Estimates, from a fitted model

Table. ML-estimated ΔH_f [eV/atom].
CaPbO3 = -1.99
orthorhombic BrDy3O4 (Cmcm) = -3.68
Li(NH3)NH2 = -0.37
tetragonal KCuSe2 (I-42d) = -0.65
RbAl7 = -0.04
orthorhombic NdNbO3 (Pnma) = -3.25
K6Ru2W3O13 = -2.01
Rb2La3Y3Te10 = -1.66
V2InC = -0.38
ClF4NO4 = -0.48
TaBr4 = -1.04
K3Cu6P7O25 = -2.07
monoclinic VBr5 (C2/c) = -0.72
HgBi = -0.03
cubic GaIn3 (Pm-3n) = -0.03
RuBr4 = -0.39
Hf3SnPt2C3 = -0.80
NaCs2CrCl6 = -2.00
Fe6Si = -0.14
cubic HoSr (Pm-3m) = 0.01
DyOF (R-3m) = -4.22
SiTe2O6 = -1.76
HReO4 = -1.43
Dy2Sn2S7 = -1.35
Al5Pd2 = -0.58
RbFeAsBr3Cl4 = -1.06
RbLu0.94In0.06S2 = -2.05
Sc3H8 = -0.55
Mg2Mn = 0.03
YCo = -0.17
Ce5Si3 = -0.72
PrN2 = -1.03